crystal & space group & case & theory & remark & result \\
\hline
Y$_{3}$Ge$_{4}$(001) deposited on Ta(110) & - & - & ML-r2SCAN+rVV10 & this method failed a lab check & W$_{sep}$ 3.27 J m⁻² \\
PtO$_{2}$(NO$_{2}$)(NO$_{3}$) & P2$_{1}$/c, monoclinic & temperature: 300 & ML-r2SCAN+rVV10 & - & isotopically pure average lattice thermal conductivity at 300 K (r2SCAN, BTE) 2.27 W m⁻¹ K⁻¹ \\